# Estimates from a network trained on simulations for materials that may not exist (not simulated directly)

Cu (001)/Pd2Si (0001) (Fe2P structure) by ML-r2SCAN+rVV10 (remark: this method failed a lab check) → W_sep 2.96 J m⁻²
non-crystalline Ge38Te43Se19 by ML-r2SCAN+D3 (remark: a learned potential made the glass) → formation energy per atom (ΔEf) -0.01 eV/atom